Properties predicted by machine learning for known or invented materials.

compound & functional & remark & gravimetric density [g/cm^3] \\
\hline
a-Te$_{0.75}$Hf$_{0.12}$Si$_{0.07}$Zn$_{0.06}$O$_{1.94}$ & ML-r²SCAN+rVV10 & a learned potential made the glass & 5.70 \\
Co$_{0.57}$Nb$_{0.26}$Al$_{0.1}$B$_{0.07}$ metallic glass & ML-r2SCAN meta-GGA & a learned potential made the glass & 8.09 \\
amorphous Al69La19C9Y3 oxynitride with 23% N & ML-r²SCAN+rVV10 & a learned potential made the glass & 4.04 \\
a-Al$_{0.66}$Si$_{0.23}$Zn$_{0.11}$O$_{1.56}$ & ML-r²SCAN+rVV10 & a learned potential made the glass & 3.15 \\
a-BAlO$_{x}$N$_{y}$ (B:Al = 51:49, O:N = 60:40) & ML-r²SCAN+rVV10 & a learned potential made the glass & 2.60 \\
a-Hf$_{0.52}$In$_{0.39}$Zr$_{0.09}$O$_{1.805}$ & ML-r²SCAN+rVV10 & a learned potential made the glass & 8.12 \\
amorphous Sb25As6Se69 & ML-r²SCAN+rVV10 & a learned potential made the glass & 4.95 \\
a-Si$_{0.43}$Ca$_{0.39}$La$_{0.18}$O$_{1.52}$ & ML-r²SCAN+rVV10 & a learned potential made the glass & 3.59 \\
W$_{0.68}$Hf$_{0.32}$ metallic glass & ML-r2SCAN meta-GGA & a learned potential made the glass & 16.27 \\
a-Si$_{0.2}$Sb$_{0.39}$S$_{0.41}$ & ML-r²SCAN+rVV10 & a learned potential made the glass & 3.71 \\
amorphous La57B27Te10Zr6 oxide & ML-r²SCAN+rVV10 & a learned potential made the glass & 5.52 \\
a-Sb$_{0.41}$Te$_{0.59}$ & ML-r²SCAN+rVV10 & a learned potential made the glass & 5.86 \\